Crystal	Symmetry	Method	Mean phonon frequency [cm-1]
orthorhombic cesium samarium fluoride (Cs₂SmF₅)	Pnma	ML-r²SCAN	178
monoclinic Be₂Br₃Cl₂Cr₃	C2	ML-r²SCAN+rVV10	229
FrAsS3	C2/m	ML-r²SCAN+rVV10	177
Rh2LaSn	Fm-3m	ML-r²SCAN	101
orthorhombic AlAs₄LiSi₂	Pna2₁	ML-r²SCAN	246
monoclinic AsBrCd₃Cl₂	Pm	ML-r²SCAN+rVV10	123
Ba2CaIn2As4	C2/m	ML-r²SCAN+rVV10	121
BaYAgTe2S	P-1	ML-r²SCAN+rVV10	117
orthorhombic barium yttrium sulfide (BaY₂S₄)	Pnma	ML-r²SCAN+rVV10	182
Sb2O2(SeO4)	P21212	ML-r²SCAN+rVV10	351
orthorhombic Cu₂GeS₃	Fdd2	ML-r²SCAN	207
orthorhombic Ba₃Pt₄Al₄ intermetallic	Cmcm	ML-r²SCAN	145
rhombohedral yttrium rhodium aluminum oxide (Y₂RhAlO₆)	R-3	ML-r²SCAN+U	370
TbCoO3	Pnma	ML-r²SCAN+U	376
hexagonal CsF₆In₃O₆Se₂	P6₃mc	ML-r²SCAN	299
rhombohedral lithium lead sulfide (Li₈PbS₆)	R-3	ML-r²SCAN	250